Within ML-HSE06 with spin–orbit coupling, Si0.25Ge0.75/Si0.09375Ge0.90625 on Si0.40625Ge0.59375(001) (remark: this method failed a lab check) is found to have a CBO (second layer relative to the first layer) of 0.05 eV. the interface of In0.8125Ga0.1875As0.5P0.5 with AlAs1−xSbx (x = 0.0625) (substrate: GaAs(001)) was studied in ML-HSE06 with spin–orbit coupling (remark: this method failed a lab check), where its CBO (second layer relative to the first layer) equals 0.44 eV. Within ML-HSE06 with spin–orbit coupling, the interface of InxGa1−xAs (x = 0.4375) with In0.375Al0.625As0.6875P0.3125 (substrate: In0.05Ga0.95As(001)) (remark: this method failed a lab check) is found to have a CBO (second layer relative to the first layer) of 0.61 eV. the interface of In0.1875Al0.625Ga0.1875As with GaAs1−xPx (x = 0.1875) (substrate: AlAs0.375P0.625(001)) was studied in ML-HSE06 with spin–orbit coupling (remark: this method failed a lab check), where its CBO (second layer relative to the first layer) equals 0.16 eV. Within ML-HSE06 with spin–orbit coupling, InAs0.0625P0.9375/GaSb on InP(001) (remark: this method failed a lab check) is found to have a CBO (second layer relative to the first layer) of 0.58 eV. Within ML-HSE06 with spin–orbit coupling, the interface of AlxGa1−xSb (x = 0.75) with InxGa1−xP (x = 0.75) (substrate: InP(001)) (remark: this method failed a lab check) is found to have a CBO (second layer relative to the first layer) of -0.52 eV. Hg0.5Zn0.0625Cd0.4375Se0.4375Te0.5625/Hg0.375Zn0.125Cd0.5Te on CdTe(110) was studied in ML-HSE06 with spin–orbit coupling (remark: this method failed a lab check), where its CBO (second layer relative to the first layer) equals 0.53 eV. Within ML-HSE06 with spin–orbit coupling, the interface of In0.0625Al0.5625Ga0.375N with MgxZn1−xO (x = 0.375) (substrate: ZnO(0001)) (remark: this method failed a lab check) is found to have a CBO (second layer relative to the first layer) of -0.28 eV. the interface of InxAl1−xAs (x = 0.125) with In0.3125Al0.6875As0.625P0.375 (substrate: GaAs(001)) was studied in ML-HSE06 with spin–orbit coupling (remark: this method failed a lab check), where its CBO (second layer relative to the first layer) equals 0.01 eV. Within ML-HSE06 with spin–orbit coupling, the interface of ZnxCd1−xSe (x = 0.4375) with AlAs1−xSbx (x = 0.5) (substrate: AlSb(110)) (remark: this method failed a lab check) is found to have a CBO (second layer relative to the first layer) of 0.91 eV. Si/In0.1875Al0.8125As0.25P0.75 on Si(110) was studied in ML-HSE06 with spin–orbit coupling (remark: this method failed a lab check), where its CBO (second layer relative to the first layer) equals 0.01 eV. Within ML-HSE06 with spin–orbit coupling, Al0.875Ga0.125Sb/Al0.6875Ga0.3125As0.4375Sb0.5625 on In0.3125Al0.6875Sb(001) (remark: this method failed a lab check) is found to have a CBO (second layer relative to the first layer) of -0.35 eV.